Surrogate-model predictions

The Au_Si-Mg_Si pair in silicon was studied in ML-HSE06, where its charge-neutral pair binding energy equals 2.08 eV.
A nearest-neighbor pair of silicon substituting for nitrogen and germanium replacing an aluminum atom in wurtzite AlN (space group P63mc) was studied in ML-estimated HSE06, where its fixed-charge binding energy for Ge_Al(+1) + Si_N(+3) → Ge_Al–Si_N(+4) equals -0.57 eV.
The Sr-on-Hf substitution and one W atom in place of a host Hf atom side by side in ferroelectric orthorhombic HfO2 was studied in surrogate HSE06, where its complex binding energy for total charge 0 equals 1.06 eV.
Within ML-HSE06, the Be_Ge substitutional defect paired with the Sn_Ge substitutional defect at nearest-neighbour distance in SiGe, ordered as zinc blende (the real alloy is random) is found to have a binding energy (positive if they attract) (between neutral defects) of 0.04 eV.
Within ML-HSE06, Mo on Si's site next to Te on C's site in 4H-SiC (space group P63mc) is found to have a binding energy (positive if they attract) (Fermi level at the valence band's top) of -1.06 eV.
A vacancy left by a missing Zr atom and P occupying one Zr site on neighbouring sites in monoclinic ZrO2 was studied in surrogate HSE06, where its binding energy (positive if they attract) (between neutral defects) equals 3.53 eV.
Interstitial C next to interstitial Cu in low quartz (SiO2) was studied in ML-estimated HSE06, where its binding energy (positive if they attract) (Fermi level at the conduction band's bottom) equals 0.23 eV.
Ca at a Ga site paired with a Ge_Ga substitution in α-GaN was studied in ML-estimated HSE06, where its binding energy of the neutral pair equals 3.27 eV.
Within ML-predicted HSE06, Zr on the Al sublattice paired with substitutional P on the O site at nearest-neighbour distance in α-Al2O3 (space group R-3c) is found to have a defect-pair binding energy for P_O(-1) + Zr_Al(0) → P_O–Zr_Al(-1) of 0.51 eV.
Within surrogate HSE06, a Ge_B substitution beside iron on the boron site in h-BN (space group P63/mmc) is found to have a neutral-state association energy of 1.44 eV.
Within ML-HSE06, the first-neighbour pair formed by Y substituting for Ga and the As-on-Ga substitution in zinc-blende GaAs is found to have a neutral-state association energy of 0.2 eV.
Within ML-predicted HSE06, Sn on La's site next to interstitial Cr in hexagonal La2O3 is found to have a complex binding energy for total charge -4 of 0.7 eV.
Within ML-predicted HSE06, a nearest-neighbor pair of Zn at a Sn site and a Lu atom occupying a Sn site in rutile SnO2 (space group P42/mnm) is found to have an energy gain upon Lu_Sn(-1) + Zn_Sn(-1) → Lu_Sn–Zn_Sn(-2) of 0.19 eV.
Within surrogate HSE06, a Na interstitial beside a Be atom occupying a C site in diamond is found to have a binding energy of the complex formed via Be_C(-1) + Na_i(+1) → Be_C–Na_i(0) of 2.31 eV.
Sb on Ga's site next to Zr on Ga's site in crystalline InGaZnO4, with Ga and Zn ordered in rows was studied in estimated HSE06, where its binding energy (positive if they attract) (Sb_Ga(+2) + Zr_Ga(+1) + e⁻ → Sb_Ga–Zr_Ga(+2)) equals -0.49 eV.
Within ML-predicted HSE06, C substituting for In paired with a vacancy on the O site in bixbyite In2O3 (space group Ia-3) is found to have a complex binding energy, C_In(+1) + v_O(+2) → C_In–v_O(+3) of 0.85 eV.